Properties predicted by machine learning for materials that may not exist

Compound	Symmetry	Functional	Result
orthorhombic Zn2TeS	Pna21, #33	ML-r²SCAN+rVV10	estimated band gap 2.18 eV
triclinic Na4Np4Br5Cl15	P-1, #2	ML-r²SCAN+rVV10	hole mass 26.0 m_e